crystal  space group  case  theory  remark  defect formation energy with EF halfway between the VBM and CBM [eV]
GeAsSe  C2/m  P-on-Se substitution (P_Se), defect formation energy minimized over growth conditions  ML-r2SCAN+rVV10 with HSE06 band edges  further charges may be stable  0.82